A fitted model's guesses for materials that may not exist.

[ML-r2SCAN+rVV10 with HSE06 band edges] cubic SrTiO3(100)/cubic CrN(100) heterostructure: valence-band offset (SrTiO3 minus CrN) = -2.32 eV
[ML-r2SCAN+rVV10 with HSE06 band edges] rhombohedral NaLuS2(10-14)/cubic BP(110) heterostructure: valence-band offset (NaLuS2 minus BP) = -0.92 eV
[ML-r2SCAN+rVV10 with HSE06 band edges] hexagonal CuI(11-20)/cubic SiGe(110) heterostructure, fit 2: valence-band offset (CuI minus SiGe) = -0.66 eV
[ML-r2SCAN+rVV10 with HSE06 band edges] trigonal SrMg2As2(0001)/GaSe(0001) [P63/mmc] heterostructure: valence-band offset (SrMg2As2 minus GaSe) = 1.44 eV